# Neural-network predictions for possibly hypothetical materials

ML-r²SCAN run on Sr4N2HBr [R-3m] finished: directionally averaged lattice thermal conductivity κl at 300 K for a monoisotopic composition (Peierls–Boltzmann equation, r2SCAN) = 3.6 W/mK
ML-r²SCAN+rVV10 run on Na2MgHfTe4 [P2/m], at 300 K finished: isotope-pure lattice thermal conductivity (LTC) = 1.47 W/mK
ML-r²SCAN run on Cs7LiYH11 [Fm-3m] finished: directionally averaged lattice thermal conductivity κl at 300 K for a monoisotopic composition (Peierls–Boltzmann equation, r2SCAN) = 1.17 W/mK
ML-r²SCAN+rVV10 run on KAl4InGa2Sb10 [C2] finished: directionally averaged lattice thermal conductivity κl at 300 K for a monoisotopic composition (Peierls–Boltzmann equation, r2SCAN) = 1.81 W/mK
ML-r²SCAN run on Y3ScO6 [R-3], at 300 K finished: isotope-pure lattice thermal conductivity (LTC) = 12.5 W/mK
ML-r²SCAN run on Y4Zr3O12 [P-1] finished: directionally averaged lattice thermal conductivity κl at 300 K for a monoisotopic composition (Peierls–Boltzmann equation, r2SCAN) = 6.3 W/mK
ML-r²SCAN run on RbGdPo2 [R-3m] finished: directionally averaged lattice thermal conductivity κl at 300 K for a monoisotopic composition (Peierls–Boltzmann equation, r2SCAN) = 1.92 W/mK
ML-r²SCAN run on KGe3TaO9 [P-6c2], temperature: 300 finished: directionally averaged lattice thermal conductivity κl at 300 K for a monoisotopic composition (Peierls–Boltzmann equation, r2SCAN) = 1.40 W/mK
ML-r²SCAN run on Sc4SeSO4 [P-3m1], at 300 K finished: isotope-pure lattice thermal conductivity (LTC) = 7.9 W/mK
ML-r²SCAN run on Sr3Al2O6 [Cm], at 300 K finished: isotope-pure lattice thermal conductivity (LTC) = 2.50 W/mK
ML-r²SCAN run on CaLa2SnO6 [R3], at 300 K finished: isotope-pure lattice thermal conductivity (LTC) = 3.9 W/mK
ML-r²SCAN+U run on NiV2Se2O10 [Cmcm], at 300 K finished: isotope-pure lattice thermal conductivity (LTC) = 5.0 W/mK
ML-r²SCAN run on Sr24HfGe7O40 [Imm2], at 300 K finished: isotope-pure lattice thermal conductivity (LTC) = 1.33 W/mK
ML-r²SCAN+U run on Ni3PdO6 [R3], at 300 K finished: isotope-pure lattice thermal conductivity (LTC) = 22.1 W/mK
ML-r²SCAN+rVV10 run on RbTlIn2Se4 [P4/nbm], temperature: 300 finished: directionally averaged lattice thermal conductivity κl at 300 K for a monoisotopic composition (Peierls–Boltzmann equation, r2SCAN) = 0.67 W/mK
ML-r²SCAN run on KZnInP2 [P3m1], temperature: 300 finished: directionally averaged lattice thermal conductivity κl at 300 K for a monoisotopic composition (Peierls–Boltzmann equation, r2SCAN) = 3.6 W/mK